Output of a DFT surrogate for possibly hypothetical materials (not calculations).

With an ML model of a dielectric-dependent hybrid with spin–orbit coupling, we obtain for the LaAlxGa1−xO3 (x = 0.5)/PbTiO3 heterojunction, strained to K0.5Ag0.5NbO3 (001) (remark: this method failed a lab check) an electron barrier from the first layer into the second of -2.05 eV.
Calculations on In2 O5 Sc2 Te1 (#15) with ML-r2SCAN+rVV10 yield a bulk modulus of 96 GPa.
With ML-GGA-PBEsol, we obtain for the (111) surface plane of Pt1 Si1 Sn1 (#129) a work function of 4.51 eV.
With an ML model of a dielectric-dependent hybrid with spin–orbit coupling, we obtain for the LaxY1−xScO3 (x = 0.5)/LaScxLu1−xO3 (x = 0.5) heterojunction, strained to SrTiO3 (001) (remark: this method failed a lab check) a hole barrier from the first layer into the second of -0.32 eV.
Calculations on B2 Cu3 O7 Pb1 (#194) with ML-r2SCAN+U (remark: without LO-TO splitting) yield a highest zone-center phonon of 1292 cm⁻¹.
Calculations on the Ga2O3/Ga2AsSb interface with ML-r2SCAN with hybrid band edges (remark: a learned potential made the glass; this method failed a lab check) yield an electron barrier of 0.24 eV.
With ML-r2SCAN+rVV10, we obtain for amorphous Al0.86Pb0.14O1.131N0.2 (remark: a learned potential made the glass) a Young's modulus of 128 GPa.
Calculations on C18H10N2SSe (#31) with ML-HSE06 hybrid DFT yield a predicted band gap of 2.66 eV.
With ML-r2SCAN+rVV10 with HSE06 band edges, we obtain for a monoclinic Ni3Sn4(001) contact on monoclinic AlNbO4(001) (remark: this method failed a lab check) an electron barrier of 0.69 eV.
Calculations on Ag1 Ge1 In2 Y4 (#166) with ML-r2SCAN meta-GGA yield a shear modulus of 25.7 GPa.
With ML-r2SCAN meta-GGA, we obtain for Pd2 Sc1 Y1 (#225) a formation energy of -0.85 eV per atom.
Calculations on PtSeF6 (C2/m) with ML-r2SCAN+rVV10 yield an electron effective mass of 1.77 electron masses.
Calculations on a hexagonal Mg(10-10) contact on cubic ScPtSb(110) with ML-r2SCAN+rVV10 with HSE06 band edges (remark: this method failed a lab check) yield an electron barrier of 0.79 eV.
With ML-r2SCAN+rVV10, we obtain for a film of Cu(111) on ThO2(111) (fluorite structure) (remark: this method failed a lab check) a work of separation of 0.94 J/m².
With ML-r2SCAN+rVV10 with HSE06 band edges, we obtain for a film of Pt3Sn(111) on Ta3N5(011) (pseudobrookite structure) an electron barrier of 0.43 eV.
Calculations on KAgHfSeS2 (P21/m) with ML-r2SCAN meta-GGA yield a predicted band gap of 0.90 eV.
Calculations on the (12-1) surface plane of Ba1 O7 Ti3 (#3) with ML-r2SCAN+rVV10 yield an ionization energy of 6.57 eV.
Calculations on O8 Sn1 Ti3 (#3) with an ML model of a calculation of effective masses (r2SCAN on HSE06's structure, without spin-orbit coupling) yield a mean hole mass of 3.22 mₑ.
Calculations on a trigonal MgBe2N2(10-11)/orthorhombic SrCaSn(100) junction with ML-r2SCAN+rVV10 (remark: this method failed a lab check) yield a work of separation of 0.56 J/m².
Calculations on the (102) surface plane of Fe1 Ni1 Ru2 (#123) with ML-r2SCAN meta-GGA yield an adsorption energy of NH2 by r2SCAN of -0.63 eV.
Calculations on K2 Mg2 S2 Se1 (#12) with ML-r2SCAN+rVV10 yield a formation energy of -1.53 eV per atom.
Calculations on Cu1 Ga1 S1 Te1 (#24) with ML-DD-RSH-CAM with spin-orbit coupling yield a predicted band gap of 1.56 eV.
With ML-HSE06 with spin-orbit coupling where it matters, averaged at 300 K, over all directions, we obtain for ordered Mg0.8Zn0.2S (#82) (carriers: both) a mean hole mass in HSE06 of 1.49 mₑ.
Calculations on Mg4 Ni1 Pt2 (#166) with ML-GGA-PBEsol yield a formation energy of -0.53 eV per atom.